Surrogate-model predictions

formula & method & remark & work of separation [J/m2] \\
\hline
Fe (110)–Bi$_{2}$O$_{3}$ (010) interface & ML-predicted r2SCAN+rVV10 & this method failed a lab check: a work of adhesion's change between two substrates & 1.35 \\